Machine-learning estimates, not calculations

monoclinic HfO2 [P21/c], C on O's site next to Li on Hf's site by estimated DFT-HSE06 (remark: shallow levels aren't counted) -> charge-state transition level (0/-) referenced to the VBM 3.82 eV